Machine-learning estimates, not calculations

* Sr₃As₄(110)/CdSnAs₂(100): ML-r2SCAN+rVV10 ideal work of separation (W_sep) 0.94 J m⁻²
* Nb₃B₂(111)/ZrTe₂(0001): ML-r2SCAN+rVV10 ideal work of separation (W_sep) 1.64 J m⁻²
* Al(111)/SrMoO₄(001) (scheelite type): ML-r2SCAN+rVV10 (remark: this method failed a lab check: a work of adhesion's change between two substrates) separation work 0.73 J m⁻²
* ScVO₄(101)/AlInP₂(001) [zincblende (100)]: ML-r2SCAN+rVV10 ideal work of separation (W_sep) 0.89 J m⁻²
* Au(110)/CaCd₂Sb₂(101̄1): ML-r2SCAN+rVV10 (remark: this method failed a lab check: work of separation) ideal work of separation (W_sep) 1.41 J m⁻²
* Ca(100)/Ba₃SnO(100): ML-r2SCAN+rVV10 ideal work of separation (W_sep) 1.27 J m⁻²
* TiIr₃(110)/TaN(101̄1) (P6̄2m): ML-r2SCAN+rVV10 ideal work of separation (W_sep) 4 J m⁻²
* Sr₂NBr(101̄1)/KLaO₂(101̄4): ML-r2SCAN+rVV10 ideal work of separation (W_sep) 0.4 J m⁻²
* PtSn(101̄0)/Hf₂S(101̄0): ML-r2SCAN+rVV10 ideal work of separation (W_sep) 1.82 J m⁻²
* TiB(001)/SrTe(100): ML-r2SCAN+rVV10 (remark: this method failed a lab check: work of separation) ideal work of separation (W_sep) 1.2 J m⁻²
* I-42m Zr3GeO8(001) on Pna21 CdP2(010): ML-r2SCAN+rVV10 ideal work of separation (W_sep) 0.65 J m⁻²
* monoclinic MoO₂(101̄)/PbO(100): ML-r2SCAN+rVV10 (remark: this method failed a lab check: work of separation) ideal work of separation (W_sep) 0.54 J m⁻²
* TiGe₂(111)/FeRh(110): ML-r2SCAN+rVV10 ideal work of separation (W_sep) 2.8 J m⁻²
* LaRh(111)/Au(111): ML-r2SCAN+rVV10 ideal work of separation (W_sep) 2.38 J m⁻²
* PdHg(101)/Li₂PdO₂(011): ML-r2SCAN+rVV10 (remark: this method failed a lab check: work of separation) ideal work of separation (W_sep) 0.85 J m⁻²
* BiCuS₂(001)/Bi₂O₂Se(101): ML-r2SCAN+rVV10 ideal work of separation (W_sep) 0.5 J m⁻²